Zr5Mn4Pt (P4/mmm) was studied in ML-r²SCAN, where its highest plasma frequency equals 3.9 eV.
SrCuSi3 (P2/m) was studied in ML-r²SCAN, where its highest plasma frequency equals 4.6 eV.
Within ML-r²SCAN, PdRuCa₄ (C2/c) is found to have a highest plasma frequency of 3.0 eV.
Within ML-r²SCAN, Zr₄CuRh₃Sr₂ (P4̄m2) is found to have a highest plasma frequency of 3.3 eV.
FeV₄Zr₅ (P4/mmm) was studied in ML-r²SCAN, where its highest plasma frequency equals 3.1 eV.
Within ML-r²SCAN, Fe₅V₃ (Cmmm) is found to have a highest plasma frequency of 4.6 eV.
Within ML-r2SCAN+rVV10, ZrTaS4 (P2/m) is found to have a highest plasma frequency of 4.4 eV.
Ir₅WV₄ (P4/mmm) was studied in ML-r²SCAN, where its highest plasma frequency equals 6.8 eV.
Within ML-r²SCAN, Rh₅Cr₄Y (P4/mmm) is found to have a highest plasma frequency of 4.0 eV.
Within ML-r²SCAN, HfCB₄ (P6/mmm) is found to have a highest plasma frequency of 5.4 eV.
Within ML-r²SCAN, Zn₆AgNb₅ (Immm) is found to have a highest plasma frequency of 4.4 eV.
Cu2Ru4Au3 (C2/m) was studied in ML-r²SCAN, where its highest plasma frequency equals 4.9 eV.
Within ML-r²SCAN, GaK₇SbP (C2/m) is found to have a highest plasma frequency of 1.7 eV.
Pt₆Zn₅Co (Immm) was studied in ML-r²SCAN, where its highest plasma frequency equals 5.7 eV.
Within ML-r²SCAN, Mg₁₂Sc₁₀SbP₃Au₄N₃ (P1) is found to have a highest plasma frequency of 2.7 eV.
Within ML-r²SCAN, Sc3Au4Zn2 (I4/mmm) is found to have a highest plasma frequency of 4.5 eV.